Approximate values from a learned model for possibly hypothetical materials (not first-principles results).

Compound	Space group	Case	Theory	Remark	Result
CaLiSb	P6₃mc	(112̄0) face, from the bulk band edges	ML-DFT-HSE06	-	ionization energy 3.67 eV
film of orthorhombic FeP₂(010) on fcc Cu(100), coincidence cell 2	-	-	ML-r²SCAN+rVV10	this method failed a lab check	work of separation 2.51 J/m²
SrPdZn11	C2/m	-	ML-r²SCAN, quasi-harmonic to first order	-	mean linear thermal expansion at 300 K by r2SCAN 20.1 10⁻⁶/K
IrPt₄Rh₃	Pmna	-	ML-DFT-r2SCAN	-	estimated band gap 0.00 eV
Cs2AuPS4	Pbcm	P vacancy	ML-r²SCAN+rVV10 with HSE06 band edges	further charges may be stable	transition level above valence band (0/-1) 1.54 eV
Sr2ZnO3	R-3	-	ML-DFT-r2SCAN	-	hole mass 5.2 m_e
Pd₂Pt₉V	P4/mmm	-	ML-DFT-r2SCAN	-	plasma frequency 4.63 eV
ZrN/SiGe(001) interface	-	-	ML-r²SCAN with HSE06 band edges	this method failed a lab check	electron barrier 0.77 eV
MgMnSi₆	Fm3̄m	(111) face	ML-DFT-r2SCAN	-	adsorption energy of HCOO by r2SCAN -2.39 eV
In₀.₂₅Al₀.₇₅As₀.₁₈₇₅P₀.₈₁₂₅/Al₀.₈₇₅Ga₀.₁₂₅As₀.₈₇₅Sb₀.₁₂₅, coherently strained to (001)-oriented Ge	-	-	ML-HSE06 + spin-orbit coupling	this method failed a lab check	hole barrier from the first layer into the second -0.50 eV
Te	I4₁/amd	dilute Y impurity	ML-DFT-r2SCAN	-	heat of solution from its element -3.18 eV
ScMn3Al3Zn12Ga9Ru	P-62m	-	ML-DFT-r2SCAN	-	bulk modulus 92 GPa